Estimated by a model fitted to DFT

The (Nb_Si + Ni_i) complex in Si2N2O (disilicon dinitride oxide) in Cmc21 was studied in ML-HSE (remark: shallow levels aren't counted), where its (1+/0) CTL above the VBM equals 3.16 eV.
The (P_As + Zn_Ga) complex in GaAs (gallium arsenide) was studied in ML-estimated HSE, where its complex binding energy (energy released on pairing) for neutral defects equals 0.06 eV.
The (Al_Si + Zn_Si) complex in alpha-quartz silica in P3221 was studied in ML-HSE, where its complex binding energy (energy released on pairing) for E_F at the CBM equals -2.07 eV.
Within surrogate HSE, the (C_B + Cl_N) complex in h-boron nitride is found to have a complex binding energy (energy released on pairing) for E_F at midgap of 0.98 eV.
Pt on a lattice site adjacent to vanadium on a lattice site in Si (silicon) was studied in ML-estimated HSE (remark: shallow levels aren't counted), where its (0/1-) CTL below the CBM equals 0.36 eV.
Br diffusing interstitially in rhombohedral yttrium oxyfluoride (q = +1) was studied in ML-r²SCAN, where its migration barrier equals 1.21 eV.
Fe on Hf's site next to Ti on Hf's site in monoclinic HfO2 in P21/c was studied in estimated HSE, where its complex binding energy (energy released on pairing) for Fe_Hf^{1+} + Ti_Hf^{1+} ⇌ (Fe_Hf–Ti_Hf)^{2+} equals -0.02 eV.
Within ML-estimated HSE, Mg on C's site next to interstitial Li in C in Fd-3m is found to have a complex binding energy (energy released on pairing) for Mg_C^{2-} + Li_i^{1+} ⇌ (Mg_C–Li_i)^{1-} of 4.25 eV.
B on Zr's site next to Hf on Zr's site in monoclinic ZrO2 in P21/c was studied in surrogate HSE, where its complex binding energy (energy released on pairing) for B_Zr^{0} + Hf_Zr^{0} ⇌ (B_Zr–Hf_Zr)^{0} equals 0 eV.
Re migration by the vacancy mechanism in SiC in F-43m (3C, on C's site, paired with a vacancy of C, charge +2) was studied in ML-estimated r²SCAN, where its migration barrier equals 5.55 eV.
Sb migration by the interstitial mechanism in Al2O3 in C2/m (θ-phase, charge +3) was studied in estimated r²SCAN, where its migration barrier equals 1.41 eV.
The (Y_Ga + H_i) complex in GaN (gallium nitride) was studied in ML-HSE (remark: shallow levels aren't counted), where its (1+/1-) CTL above the VBM equals 2.83 eV.